Estimates, from a fitted model

# ML-estimated index n; ML-estimated melting point T_m [K]
EuGeAs2 | 3.66 1200
GaCe2As3 | 3.77 1700
GeSe0.32S0.68 | 3.53 870
Ta6CuH4Br2O17 | 2.03 1400
CBrO | 1.71 340
Bi2Zn3O6 | 2.23 1200
orthorhombic Ru2N2O (Cmc21, No. 36) | 3.74 1400
AlRbSiO4 | 1.54 1600
MnK3AsSiO7 | 1.61 1200
Sc0.8V0.2N0.81O0.16 | 2.75 2500
I-42d TlGa0.74Al0.26Se2 | 2.88 1000
Cu2MoBr8 | 2.53 490
VS1.7Se0.3 | 3.62 1200
PbTa2O6 | 2.36 1900
FeAs3O9 | 1.83 1100
Hg3As9H5O28 | 1.81 800
Ir0.94Co0.06As2 | 4.65 1600
PbTl2S2O14H12 | 1.68 570
CaH2TeO5 | 1.73 1200
Ta6Cd2O17 | 2.22 1900
MgRbBAs2O8 | 1.62 1300
BiK3F6 | 1.45 980
Si3Ce4O12 | 1.85 2200
KCdCl3H4O2 | 1.60 580
CdRb3C6N6 | 1.41 420
Cu2RbF5 | 1.53 980
GaSmO3 | 2.07 2000
La1.61Ba0.39NiO4 | 2.19 2100
P63/mmc H1.4Cr0.6 | 2.96 820
H7WIO10 | 1.73 460
Cr5Si3Sb3Pb3O24 | 2.07 1600
Co2CdKF7 | 1.49 1200